fcc gold(111)/tetragonal Ta3B2(100) junction by ML-r2SCAN+rVV10 (remark: this method failed a lab check) → work of interfacial separation 3.8 J/m^2
tetragonal CoPt(001)/fcc gold(110) junction, fit 4 by ML-r2SCAN+rVV10 (remark: this method failed a lab check) → work of interfacial separation 3.4 J/m^2
Fm-3m KBr(110) on F-43m AlP(110) by ML-r2SCAN+rVV10 (remark: this method failed a lab check) → work of interfacial separation 0.4 J/m^2
Pnma GdScO3(001) on Pm-3m TbZn(100) by ML-r2SCAN+rVV10 (remark: this method failed a lab check) → work of interfacial separation 2.2 J/m^2